Machine-learning estimates, not calculations

[estimated HSE] monoclinic hafnium dioxide (P2_1/c, #14), defect pair of a native oxygen interstitial and lanthanum replacing hafnium: binding energy (positive if they attract) (La_Hf(-1) + O_i(+1) → La_Hf–O_i(0)) = 0.92 eV
[ML-HSE] 3C-silicon carbide (F-43m, #216), defect pair of phosphorus replacing carbon and arsenic replacing carbon: binding energy (positive if they attract) (Fermi level at the conduction band's bottom) = -0.5 eV
[ML-predicted HSE] α-aluminium oxide, defect pair of molybdenum replacing aluminum and molybdenum replacing aluminum: binding energy (positive if they attract) (between neutral defects) = 0.83 eV
[ML-HSE] baddeleyite (zirconium oxide), defect pair of lanthanum replacing zirconium and barium replacing zirconium: binding energy (positive if they attract) (Ba_Zr(0) + La_Zr(-1) → Ba_Zr–La_Zr(-1)) = 0.48 eV